Estimates from a network trained on simulations (not first-principles results)

Calculations on Au(111) on TaSi2(10−11) (C40 structure) with ML-r2SCAN+rVV10 (remark: this method failed a lab check) yield a W_sep of 2.7 J m⁻².
Calculations on the Al2O3(01−12) (corundum structure)–Mg(0001) interface with ML-r2SCAN+rVV10 (remark: this method failed a lab check) yield a W_sep of 0.9 J m⁻².
Calculations on Os(0001) on WO3(−101) (monoclinic tungsten trioxide structure) with ML-r2SCAN+rVV10 (remark: this method failed a lab check) yield a W_sep of 0.8 J m⁻².
With ML-r2SCAN+rVV10, we obtain for the MoN-terminated MoN(11−20) (δ-MoN structure)–Ir(111) interface (remark: this method failed a lab check) a W_sep of 4.2 J m⁻².
With ML-r2SCAN+rVV10, we obtain for the B-terminated TiB2(0001) (aluminium diboride structure)–Zn(0001) interface (remark: this method failed a lab check) a W_sep of 2.4 J m⁻².
Calculations on the RuO2(101) (rutile structure)–Zr(0001) interface with ML-r2SCAN+rVV10 (remark: this method failed a lab check) yield a W_sep of 5.9 J m⁻².
Calculations on the IrSi(010) (MnP structure)–Pd(001) interface with ML-r2SCAN+rVV10 (remark: this method failed a lab check) yield a W_sep of 4.2 J m⁻².
With ML-r2SCAN+rVV10, we obtain for the BaSO4(001) (baryte structure)–Tl(0001) interface (remark: this method failed a lab check) a W_sep of 0.3 J m⁻².
With ML-r2SCAN+rVV10, we obtain for the Si-terminated W5Si3(110) (W5Si3 structure)–Pb(111) interface (remark: this method failed a lab check) a W_sep of 1.2 J m⁻².
Calculations on the Ta-terminated TaN(0001) (ε-TaN structure)–Ca(111) interface with ML-r2SCAN+rVV10 (remark: this method failed a lab check) yield a W_sep of 2.7 J m⁻².
With ML-r2SCAN+rVV10, we obtain for the LiYF4(101) (scheelite structure)–TiN(001) interface (remark: this method failed a lab check) a W_sep of 0.7 J m⁻².
Calculations on the YPO4(100) (zircon structure)–Bi(0001) interface with ML-r2SCAN+rVV10 (remark: this method failed a lab check) yield a W_sep of 0.3 J m⁻².
With ML-r2SCAN+rVV10, we obtain for the WB(110) (α-MoB structure)–Pt(111) interface (remark: this method failed a lab check) a W_sep of 4.2 J m⁻².
Calculations on the Li3PO4(110) (lithiophosphate structure)–TiAl(101) interface with ML-r2SCAN+rVV10 (remark: this method failed a lab check) yield a W_sep of 0.6 J m⁻².
With ML-r2SCAN+rVV10, we obtain for Al(111) on OsB2(210) (ruthenium diboride structure) (remark: this method failed a lab check) a W_sep of 2.7 J m⁻².
With ML-r2SCAN+rVV10, we obtain for Au(001) on Ca-ended CaTiO3(010) (orthorhombic perovskite structure) (remark: this method failed a lab check) a W_sep of 0.8 J m⁻².